Wherever a method is named below, the value is a machine-learned estimate of what it would give, not a calculation or measurement. Some random noise has been added.

The surrogate r2SCAN data give the segregation energy (dopant energy at the best interface site minus that inside the semiconductor) for an interface between amorphous Zr0.9Al0.1O1.95 and Si(001) containing substitutional Se (remark: an idealized interface; a learned potential made the glass) as -1.02 eV.
System: the Te_Si substitutional defect at the plane of contact between In and SiGe(001) (remark: an idealized interface); functional: surrogate r2SCAN; bulk-to-interface transfer energy (dopant energy at the best interface site minus that in the semiconductor): about -1.36 eV.
[surrogate r2SCAN] The interface segregation energy (referenced to the dopant inside the semiconductor, negative if the best interface site attracts it) for Sb occupying one Si site sitting between the HfIr3 film and the SiGe(110) surface (remark: an idealized interface) is -1.1 eV.
Method: surrogate r2SCAN; property: solute segregation energy (energy with the dopant at its preferred interface site less that with it in the semiconductor); structure: Al substituting for Si at the interface that Si(001) forms with Pt2Ge (remark: an idealized interface); value: -1.80 eV.
Next is TiRh3 on Si(001) with Pt at an interstitial site at the interface (remark: an idealized interface), where surrogate r2SCAN puts the bulk-to-interface transfer energy (dopant energy at the best interface site minus that in the semiconductor) at -2.2 eV.
System: one Al atom in place of a host Si atom at the Si(110) face beneath a layer of Pb (remark: an idealized interface); functional: surrogate r2SCAN; energy of segregation (dopant at the optimal interface site minus dopant in the semiconductor): -0.96 eV.
For reference, the surrogate r2SCAN energy of segregation (dopant at the optimal interface site minus dopant in the semiconductor) for Sn on a host lattice site located at the Ge(001)/amorphous Ti0.8Zr0.2O2 boundary (remark: an idealized interface; a learned potential made the glass) is -0.2 eV.
The value we adopt for the surrogate r2SCAN solute segregation energy (energy with the dopant at its preferred interface site less that with it in the semiconductor) of the Ti_i defect at the interface of amorphous Dy2O3 on SiGe(001) (remark: an idealized interface; a learned potential made the glass) is about -5.7 eV.
For the segregation energy (best interface site versus semiconductor bulk, negative values favour pile-up) for Zr at an interstitial site at the interface of PdH (relaxed from COD 1539199) on Si(111) (remark: an idealized interface), the surrogate r2SCAN value is about -3.0 eV.
Within the surrogate r2SCAN approximation, the interfacial segregation energy for an interface between TiIr (relaxed from COD 1523519) and Si(110) containing one Ag atom in an interstitial position (remark: an idealized interface) takes the value -2.3 eV.
At the surrogate r2SCAN level, the dopant segregation energy (best interface site relative to the semiconductor interior, negative if the interface is preferred) for the N interstitial at the boundary between Si(110) and a film of Ag (remark: an idealized interface) is -1.56 eV.
As for the Te-on-Si substitution at an interface site in the amorphous In0.9P0.1O1.6/Si(001) stack (remark: an idealized interface; a learned potential made the glass), the bulk-to-interface segregation energy with surrogate r2SCAN comes out at about -1.08 eV.
Note that the surrogate r2SCAN segregation energy for Li at an interstitial site at the buried interface of NiSi (MnP type)-covered SiGe(110) (remark: an idealized interface) is -0.73 eV.
